ML-r2SCAN+rVV10, quasi-harmonic to first order predicts that B2SeS2 (space group I-42d, #122) has an average linear CTE at room temperature (r2SCAN) of 6.4 ppm/°C.
ML-DFT-r2SCAN gives Ca5Ge3 (space group I4/mcm, #140) a direction-averaged coefficient of linear thermal expansion (CLTE) at room temperature of 15.8 ppm/°C.
ML-r2SCAN, quasi-harmonic to first order predicts that montebrasite (LiAl(PO4)(OH)) has an average linear CTE at room temperature (r2SCAN) of 11.0 ppm/°C.
ML-r2SCAN+rVV10, quasi-harmonic to first order predicts that P3N2 (space group P63/m, #176) has an average linear CTE at room temperature (r2SCAN) of 10.6 ppm/°C.
ML-r2SCAN, quasi-harmonic to first order gives Ti2WAl (space group Fm-3m, #225) an average linear CTE at room temperature (r2SCAN) of 6.8 ppm/°C.
ML-r2SCAN, quasi-harmonic to first order predicts that Y4MgSi3W3C2 (space group I4/mmm, #139) has an average linear CTE at room temperature (r2SCAN) of 7.3 ppm/°C.
ML-r2SCAN, quasi-harmonic to first order gives Ru8Si (space group I4/mmm, #139) an average linear CTE at room temperature (r2SCAN) of 7.7 ppm/°C.
ML-DFT-r2SCAN predicts that Zr4GeSi3 (space group P21/m) has a direction-averaged coefficient of linear thermal expansion (CLTE) at room temperature of 7.9 ppm/°C.
ML-DFT-r2SCAN predicts that MgZrPt4 (space group I4/mmm, #139) has a direction-averaged coefficient of linear thermal expansion (CLTE) at room temperature of 9.6 ppm/°C.
ML-r2SCAN, quasi-harmonic to first order gives La3AgIn (space group Cmcm, #63) an average linear CTE at room temperature (r2SCAN) of 13.5 ppm/°C.
ML-r2SCAN, quasi-harmonic to first order gives C12H4Br4O2 (space group I-42m, #121) an average linear CTE at room temperature (r2SCAN) of 21.7 ppm/°C.
ML-r2SCAN, quasi-harmonic to first order gives Ca4Ga3CoRh5 (space group R3m, #160) an average linear CTE at room temperature (r2SCAN) of 11.8 ppm/°C.
ML-r2SCAN, quasi-harmonic to first order gives SrTb2MgO5 (space group P1, #1) an average linear CTE at room temperature (r2SCAN) of 10.7 ppm/°C.
ML-r2SCAN, quasi-harmonic to first order gives Nb4C5 (space group I4/m) an average linear CTE at room temperature (r2SCAN) of 5.7 ppm/°C.
ML-DFT-r2SCAN gives TaInNi5O10 (space group P2/c, #13) a direction-averaged coefficient of linear thermal expansion (CLTE) at room temperature of 6.8 ppm/°C.
ML-DFT-r2SCAN gives Mg3SiO5 (space group I4/mcm) a direction-averaged coefficient of linear thermal expansion (CLTE) at room temperature of 11.6 ppm/°C.
ML-DFT-r2SCAN predicts that Mg3Mo2Pd18 (space group Fd-3m, #227) has a direction-averaged coefficient of linear thermal expansion (CLTE) at room temperature of 11.9 ppm/°C.
ML-DFT-r2SCAN predicts that ordered In0.5Ga1.5O3 (space group C2/m, #12) has a direction-averaged coefficient of linear thermal expansion (CLTE) at room temperature of 4.7 ppm/°C.
ML-r2SCAN+rVV10, quasi-harmonic to first order predicts that SnBrCH (space group C2/m, #12) has an average linear CTE at room temperature (r2SCAN) of 20.8 ppm/°C.
ML-r2SCAN+rVV10 predicts that Al2GaBi2 (space group P4/nmm, #129) has a direction-averaged coefficient of linear thermal expansion (CLTE) at room temperature of 18.5 ppm/°C.
ML-r2SCAN, quasi-harmonic to first order predicts that C20H14N2O8 (space group P-1, #2) has an average linear CTE at room temperature (r2SCAN) of 20.5 ppm/°C.
ML-r2SCAN, quasi-harmonic to first order gives Y3Au5 (space group Cmcm) an average linear CTE at room temperature (r2SCAN) of 14.2 ppm/°C.
ML-r2SCAN, quasi-harmonic to first order predicts that La2PtZnIn (space group P21/m) has an average linear CTE at room temperature (r2SCAN) of 12.6 ppm/°C.
ML-DFT-r2SCAN predicts that Cd3BeS4 (space group I-42m, #121) has a direction-averaged coefficient of linear thermal expansion (CLTE) at room temperature of 6.0 ppm/°C.
ML-DFT-r2SCAN predicts that Ti3WRu2 (space group P41212) has a direction-averaged coefficient of linear thermal expansion (CLTE) at room temperature of 6.4 ppm/°C.
ML-r2SCAN+rVV10, quasi-harmonic to first order gives Ge2Bi5 (space group P1, #1) an average linear CTE at room temperature (r2SCAN) of 13.2 ppm/°C.
ML-r2SCAN, quasi-harmonic to first order gives KRbLi8F10 (space group R-3m, #166) an average linear CTE at room temperature (r2SCAN) of 29.4 ppm/°C.
ML-r2SCAN, quasi-harmonic to first order gives Ti2N (space group P-3m1, #164) an average linear CTE at room temperature (r2SCAN) of 6.2 ppm/°C.
ML-DFT-r2SCAN gives Li2In8Ir3 (space group Cmme) a direction-averaged coefficient of linear thermal expansion (CLTE) at room temperature of 14.3 ppm/°C.
ML-r2SCAN, quasi-harmonic to first order predicts that Zr3Sc5Ga4 (space group Pm-3m, #221) has an average linear CTE at room temperature (r2SCAN) of 10.0 ppm/°C.
ML-r2SCAN+U gives K2V3O8 (space group P1, #1) a direction-averaged coefficient of linear thermal expansion (CLTE) at room temperature of 13.1 ppm/°C.
ML-r2SCAN, quasi-harmonic to first order gives Al2UO6 (space group C2/m, #12) an average linear CTE at room temperature (r2SCAN) of 5.7 ppm/°C.